Estimated by a model fitted to DFT

{"formula": "orthorhombic hafnium(IV) oxide", "sg": "#29", "case": "Mo–Mo complex (Mo_Hf–Mo_Hf)", "xc": "ML-predicted HSE06", "E_bind (Mo_Hf^{+1} + Mo_Hf^{+2} -> (Mo_Hf–Mo_Hf)^{+3}, > 0 is attractive) [eV]": -0.09}